Machine-learning estimates, not calculations

{"compound": "hexagonal NbAu2(10-11) with a cubic HfN(100) overlayer", "method": "surrogate r²SCAN+rVV10", "work of separation (WoS) [J m-2]": 2.61}
{"compound": "C-type Dy2O3(110) with a cubic CoSi2(110) overlayer", "method": "surrogate r²SCAN+rVV10", "remark": "this method failed a lab check: work of separation", "work of separation (WoS) [J m-2]": 1.71}
{"compound": "Zn(0001) on LaPO4(010) (monazite structure)", "method": "surrogate r²SCAN+rVV10", "remark": "this method failed a lab check: a work of adhesion's change between two substrates", "interfacial cleavage energy [J m-2]": 0.38}
{"compound": "Pm-3n V3Ge(110) on P-4m2 Si3Ge(112) [diamond structure (110)]", "method": "surrogate r²SCAN+rVV10", "remark": "this method failed a lab check: work of separation", "work of separation (WoS) [J m-2]": 4.33}
{"compound": "fcc Cu(111) with a tetragonal Sn(101) overlayer", "method": "surrogate r²SCAN+rVV10", "work of separation (WoS) [J m-2]": 2.09}
{"compound": "rhombohedral Ti5Al2C3(0001) with a H-phase Ti2AlN(0001) overlayer", "method": "surrogate r²SCAN+rVV10", "work of separation (WoS) [J m-2]": 4.79}
{"compound": "thortveitite-type Lu2Si2O7(010) with a hexagonal NbSe2(0001) overlayer", "method": "surrogate r²SCAN+rVV10", "remark": "this method failed a lab check: work of separation", "work of separation (WoS) [J m-2]": 0.56}
{"compound": "hexagonal Zr(10-10) with a face-centered cubic Au(110) overlayer", "method": "surrogate r²SCAN+rVV10", "work of separation (WoS) [J m-2]": 3.84}
{"compound": "TaN(10-11) (P-62m) with a cubic MgAg(110) overlayer", "method": "surrogate r²SCAN+rVV10", "work of separation (WoS) [J m-2]": 2.18}
{"compound": "P-3m1 Ta2C(01-11) on C2/m NbSb2(20-1)", "method": "surrogate r²SCAN+rVV10", "work of separation (WoS) [J m-2]": 2.42}
{"compound": "stannite-type Ag2ZnSnS4(001) with a monoclinic Co2Al9(001) overlayer", "method": "surrogate r²SCAN+rVV10", "remark": "this method failed a lab check: work of separation", "work of separation (WoS) [J m-2]": 1.35}
{"compound": "C2/m Pt3Si(11-1) on Fm-3m K2PtCl6(100)", "method": "surrogate r²SCAN+rVV10", "remark": "this method failed a lab check: work of separation", "work of separation (WoS) [J m-2]": 0.51}